Compound & Space group & System & Theory & Remark & Result \\
\hline
CsSb2S4 & P-1 & - & ML-r²SCAN+rVV10 & - & predicted band gap E$_{g}$ 1.53 eV \\
AgSi2P3 & Cc & Ag on Si's site & ML-DD-RSH-CAM & further charges may be stable & acceptor ionization energy (0/-) 0.14 eV \\